# Learned estimates of DFT results (not first-principles results)

ML-r2SCAN+SOC predicts that Mg2SnF6 (P-3m1) has a r2SCAN+SOC band gap of 4.3 eV. ML-DFT-r2SCAN predicts that La6Al2ON (Fm-3m) has an ε_2 at 5 eV excluding the intraband (Drude) term of 5.7. ML-DFT-r2SCAN gives Ca3Ni2Ge7 (Cmmm) an ε_2 at 633 nm of 16. ML-DFT-r2SCAN gives Cd3O2(AsO4) (Cmc21) an electron effective mass for density of states calculations of 3 m_0. ML-r2SCAN+rVV10 gives cubic YSe(100) with a tetragonal MnGa(001) overlayer, lattice match 2 a Φ(MnGa) − Φ(YSe) of 1.5 eV. ML-DFT-r2SCAN gives YHf3 (P63/mmc) a reflectance at 450 nm of 56 %. ML-DFT-r2SCAN predicts that Cd3MgS4 (P-43m) has an integrated IR intensity (strongest peak) of 1379 km/mol. ML-DFT-r2SCAN predicts that Nb4SbSi (P4/mcc) has a second-order elastic constant C12 of 129 GPa.